Surrogate-model predictions for known or invented materials (not calculations):

- Rb$_7$LiLa$_8$S$_{16}$ (rubidium lithium lanthanum sulfide) (I2$_1$3), interstitial S: ML-r2SCAN+rVV10 with HSE06 band edges (remark: further charges may be stable) (+1/0) CTL above the VBM 0.6 eV
- LiAlS2 (R-3m), (10-17) surface: ML-r2SCAN+rVV10 surface formation energy 0.6 J m-2
- CdTe2 (Pa-3), (201) surface: ML-r2SCAN+rVV10 surface formation energy 0.4 J m-2
- melt-quenched amorphous silicon yttrium oxynitride (Si$_{0.82}$Y$_{0.18}$O$_{1.273}$N$_{0.424}$): ML-r2SCAN+rVV10 (remark: a learned potential made the glass) ρ 3.1 g/cm^3
- SrHf2Cr3O10 (R3m): ML-r2SCAN+U predicted energy gap 0.0 eV
- Cs$_3$ClF$_2$ (P$\bar{3}$m1): ML-r2SCAN+rVV10 valence-band hole effective mass 6 m_e
- monolayer MoSSe (S side down)/VN(100): ML-r2SCAN+rVV10 unrelaxed separation energy per unit area 0.7 J m-2
- Sr$_8$As$_2$S$_5$ (010) surface (Cmc2$_1$): ML-r²SCAN E$_{vac}$ − E$_{VBM}$ 3.2 eV